# Neural-network predictions for real and hypothetical materials

We ran ML-RPBE on the (0 1 0) surface of Mn3Ir (Cmmm) and found that its oxygen adsorption energy calculated with the RPBE functional is -0.88 eV.

When the (1 0 1) surface of Sr4CaPd2 (Ima2) is calculated with an ML model of the study of adsorption in HSE06 (starting from r²SCAN's structures), the F adsorption energy (HSE06) is -3.06 eV.

When the (1 1 3) surface of TiBe (Cmcm) is calculated with ML-RPBE, the nitrogen adsorption energy calculated with the RPBE functional is -2.79 eV.

We ran ML-r2SCAN on the (0 0 1) surface of TaNb4Pt (P21/m) and found that its meta-GGA (r2SCAN) adsorption energy for *H is -0.96 eV.

We ran an ML model of the study of adsorption in HSE06+D4 (starting from r²SCAN's structures) on the (010) surface of Zr2Ni2Pb (Cmmm) and found that its HSE06-D4 Ead of F is -2.19 eV.

We ran ML-RPBE on the (11-21) surface of ZrPdSi (P-62m) and found that its hydrogen adsorption energy calculated with the RPBE functional is -0.70 eV.

When the (10-15) surface of Rb6MgO4 (P63mc) is calculated with ML-r2SCAN, the meta-GGA (r2SCAN) adsorption energy for *C is 3.49 eV.

When the (1 2 1) surface of SrLaMnTiO6 (P1) is calculated with ML-RPBE, the RPBE adsorption energy of HCOO is -1.28 eV.

We ran ML-r2SCAN on the (1 1 0) surface of CaLa2SnN4 (Pmn21) and found that its ΔE_NH3* (r2SCAN) is -1.02 eV.

When the (1 0 1) surface of Ra4VPd3S12 (C2/m) is calculated with ML-r2SCAN, the meta-GGA (r2SCAN) adsorption energy for *S is -0.09 eV.

When the (0 0 1) surface of In2SnBi (Pmmn) is calculated with ML-RPBE, the RPBE adsorption energy of CH3 is 1.19 eV.

When the (0 1 0) surface of Lu2Pt2Hg (Cmmm) is calculated with ML-r2SCAN, the ΔE_OH* (r2SCAN) is -1.74 eV.

When the (0 0 1) surface of Sc4Ni3Be (Pmm2) is calculated with ML-r2SCAN, the ΔE_HCOO* (r2SCAN) is -3.69 eV.

When the (10-14) surface of Cu2Ir3Ga (P-3m1) is calculated with ML-RPBE, the oxygen adsorption energy calculated with the RPBE functional is 0.45 eV.

We ran ML-RPBE on the (2 1 0) surface of YScNi4P4 (P4/mmm) and found that its RPBE adsorption energy of CO is -0.98 eV.

We ran ML-r2SCAN on the (11-23) surface of Be3Nb2AlGe2Pd6 (R-3) and found that its meta-GGA (r2SCAN) adsorption energy for *S is -2.41 eV.